## Pt2Sr2P [C2/c, no. 15]
ML-r2SCAN results
volume: 22.7 Å³/atom

## Nd3Sc2Br5O5 [P-6m2]
ML-r2SCAN results
volume: 20.1 Å³/atom

## IrSn5Ni6Zn7 [C2/m, no. 12]
ML-r2SCAN results
volume: 15.7 Å³/atom

## Na2FrBS3 [Pmmn, no. 59]
ML-r2SCAN+rVV10 results
volume: 25.4 Å³/atom

## W4Au3Cu2Rh [Amm2, no. 38]
ML-SCAN results
volume: 15.3 Å³/atom

## MnTl3In2I3Br4 [C2/c]
ML-r2SCAN+rVV10 results
volume: 35.9 Å³/atom

## V3Se4F2 [C2/m, no. 12]
ML-r2SCAN+U results
volume: 18.7 Å³/atom

## HgRh2Ta4 [I4/mmm, no. 139]
ML-r2SCAN results
volume: 17.5 Å³/atom

## Na2La2Ho3Sc3Se4 [P1]
ML-r2SCAN results
volume: 27.2 Å³/atom

## Pd6Nb2Ni3 [Cmmm, no. 65]
ML-r2SCAN results
volume: 14.1 Å³/atom

## V2SiPbO8 [P3, no. 143]
ML-r2SCAN+rVV10 results
volume: 13.0 Å³/atom

## SnPd9Sc2 [P4/mmm, no. 123]
ML-r2SCAN results
volume: 15.8 Å³/atom